If I recall correctly, ZnS3 has an ML-estimated atomic volume of 22.2 Å³ per atom.
IIRC the ML-estimated volume per atom of Cs2Si5 (P-1, #2) is around 31 Å³.
Specification: ML-estimated band gap of CuIn0.55Al0.45S2, 2.35 electronvolts
Sr5Gd8Ni4O21 is characterized by an ML-estimated refractive index of 2.09.
The standard ML-estimated Young's modulus of CaSi4Cu3O12 is 157 GPa.
NbZn1.6Fe0.4 (ML-estimated mean atomic volume: 14.83 Å³/atom)
The standard ML-estimated linear thermal expansion coefficient of ErAsPd is 11.5 10⁻⁶/K.
> what's the room-temperature ML-estimated bulk modulus K of cesium hexafluorostannate(IV) (Cs2SnF6)?
16 GPa